| Compound | Space group | Case | Functional | Remark | Result |
|---|---|---|---|---|---|
| orthorhombic Bi₃B₅O₁₂ | Cmme, orthorhombic | - | ML-r²SCAN+rVV10 | - | predicted band gap 3.62 eV |
| Pd(111)/Hf-terminated HfB₂(0001) (aluminium diboride type) interface | - | - | ML-r²SCAN+rVV10 | this method failed a lab check | interfacial cleavage energy 5.66 J/m2 |
| Be in Cu at 800 K | - | - | ML-r²SCAN | - | grain boundary segregation free energy -0.40 eV |
| trigonal Hf₃Rh₂Ir intermetallic | P-3m1, trigonal | (10-10) facet | ML-r²SCAN | - | r2SCAN-calculated adsorption energy E_ads for CO -2.09 eV |
| monoclinic Ba₅SiO₄Br₆ | C2/c, monoclinic | - | ML-r²SCAN+rVV10 | - | modulus of elasticity in shear 17.4 GPa |
| BaPdGe2 | Cmcm | - | ML-r²SCAN | - | ρ(300 K) 38.2 μΩ·cm |
| orthorhombic Sr₄AgZn₃ intermetallic | Pmm2, orthorhombic | - | ML-r²SCAN | - | predicted band gap 0.00 eV |
| cubic MoW₂Au intermetallic | Ia-3, cubic | (110) facet | ML-r²SCAN | - | vacuum work function 4.75 eV |
| Y/GaP(110) | - | - | ML-r²SCAN | - | interface energy per unit area -3.20 J/m2 |
| Pb(100)/monolayer SnS₂ contact | - | - | ML-r²SCAN+rVV10 with HSE06 band edges | this method failed a lab check | Ec − EF at the interface 0.18 eV |
| MgAl2S4 | Fd-3m | S on Mg's site | ML-DD-RSH-CAM | further charges may be stable | ε(0/+) − Ev 1.31 eV |
| monoclinic CaNiO₂ (calcium nickel oxide) | C2/c, monoclinic | - | ML-r²SCAN+U and HSE06 | - | static dielectric constant 13.0 |
| marcasite-type NiSb₂(110)/tetragonal K₂MgH₄(001), coincidence cell 2 | - | - | ML-r²SCAN+rVV10 with HSE06 band edges | this method failed a lab check | Ec − EF at the interface 3.32 eV |
| tetragonal Y₅Mg₄₁ intermetallic | I4/m, tetragonal | - | ML-r²SCAN | - | formation energy -0.04 eV per atom |
| amorphous Hf52C41B7 at 2.183 g/cm³ | - | - | ML-r²SCAN+rVV10 | a learned potential made the glass | Young modulus 182 GPa |
| orthorhombic Al₂TiO₅(010)/cubic VN(100) stack | - | - | ML-r²SCAN+rVV10 | this method failed a lab check | work of separation (WoS) 1.24 J/m2 |
| Ti(10-11)/monolayer arsenene contact | - | - | ML-r²SCAN+rVV10 | - | ideal work of separation (unrelaxed) 5.30 J/m2 |
| tetragonal Fe₂In₂Ga intermetallic | I4/mmm, tetragonal | - | ML-r²SCAN | - | modulus of elasticity in shear 41.3 GPa |
| orthorhombic Ca₅Al₅Fe₃ intermetallic | Pnnm, orthorhombic | - | ML-r²SCAN | - | direction-averaged coefficient of linear thermal expansion (CLTE) at room temperature 15.0 ×10⁻⁶ K⁻¹ |
| SrGeO3/NaNb0.75Sb0.25O3 on LaAlO3(001) | - | - | an ML model of a dielectric-dependent hybrid + SOC | this method failed a lab check | valence band step from NaNb₀.₇₅Sb₀.₂₅O₃ to SrGeO₃ 0.37 eV |
| tetragonal LaMg₃Cu₃Sn₅Se₄ | I-42m, tetragonal | - | ML-r²SCAN | - | modulus of elasticity in shear 26.6 GPa |
| crystalline WAlN₂/amorphous HfSiO₄ | - | - | ML-r²SCAN | a learned potential made the glass | work of separation W_sep without relaxation 1.87 J/m2 |
| amorphous Mg47Si41Al12 oxide | - | - | ML-r²SCAN | a learned potential made the glass | predicted bandgap energy with band tails included 4.21 eV |
| triclinic K₂SiF₆ | P-1, triclinic | - | ML-HSE06 | - | optical permittivity ε_opt 1.88 |